Crystal, Space group, Theory, Result
Li4MnO10Zr3, #9, "ML-r2SCAN, quasi-harmonic to first order", r2SCAN-calculated average linear thermal expansivity at T = 300 K 11.5 ppm/K
GaMn, #189, ML-r2SCAN meta-GGA, average linear thermal expansivity at T = 300 K 18.3 ppm/K
MnN8Nb6S8Ti4, #164, ML-r2SCAN meta-GGA, average linear thermal expansivity at T = 300 K 9.4 ppm/K
HgB2S4, Imma, "ML-r2SCAN, quasi-harmonic to first order", r2SCAN-calculated average linear thermal expansivity at T = 300 K 10.5 ppm/K
Ag2AlSc, #225, ML-r2SCAN meta-GGA, average linear thermal expansivity at T = 300 K 16.2 ppm/K
V2GaAs, P63/mmc, ML-r2SCAN meta-GGA, average linear thermal expansivity at T = 300 K 10.8 ppm/K
Bi3LaO6, #191, ML-r2SCAN meta-GGA, average linear thermal expansivity at T = 300 K 8.9 ppm/K
Ba2O4Zr, #139, "ML-r2SCAN, quasi-harmonic to first order", r2SCAN-calculated average linear thermal expansivity at T = 300 K 9.8 ppm/K